Estimated by a model fitted to DFT

compound & space group & system & method & remark & result \\
\hline
rutile (TiO2) & - & Al in place of one Ti atom next to Re on the Ti site & estimated HSE06 & - & fixed-charge binding energy for Al_Ti(-1) + Re_Ti(+1) → Al_Ti–Re_Ti(0) 0.15 eV \\
MgO & Fm-3m & migration of interstitial Cd, rock-salt, charge 0 & estimated r2SCAN & - & migration enthalpy 0.82 eV \\
α-quartz GeO2 & P3121 & complex of an As_O substitution and an extra, interstitial nickel atom & ML-predicted HSE06 & shallow levels aren't counted & +1/0 thermodynamic level (from VBM) 3.46 eV \\
monoclinic ZrO2 & - & nearest-neighbour pair of a single Nb atom replacing Zr and the S_O substitutional defect & ML-predicted HSE06 & - & neutral binding energy 0.31 eV \\